Machine-learning estimates:

NaGeB6 in Imma by ML-r2SCAN meta-GGA -> hole mass 0.99 m_e
AlSiP12S15 in P-31m by ML-r²SCAN+rVV10 -> hole mass 3.4 m_e
Mg15 S16 Zn1 in Cmm2 by ML-r²SCAN+rVV10 -> hole mass 1.98 m_e
La1 Lu1 O3 in P63cm by ML-r²SCAN+rVV10, averaged at 300 K -> mean hole mass 3.3 mₑ
In1 Mo1 O4 in Cmmm by ML-r²SCAN+U -> hole mass 2.34 m_e
Lu4Si3O12 in I-43d by ML-r2SCAN meta-GGA -> hole mass 6.1 m_e
Ac1 Br1 Se1 in P4/mmm by ML-r²SCAN+rVV10 -> hole mass 0.76 m_e
Fe1 Ge1 S1 Te1 in P212121 by ML-r2SCAN meta-GGA -> hole mass 1.81 m_e
C16H16Cl2O5Zn in P-1 by ML-r²SCAN+rVV10 -> hole mass 9.3 m_e
Cl11 P1 W4 in P1 by ML-r²SCAN+U+rVV10 -> hole mass 10.9 m_e
Ag1 Cl5 Pb2 in Cmcm by ML-r²SCAN+rVV10 -> hole mass 1.74 m_e
CaFe2S4 in Cmce by ML-HSE06 with spin-orbit coupling where it matters, averaged at 300 K, over all directions -> mean hole mass in HSE06 1.21 mₑ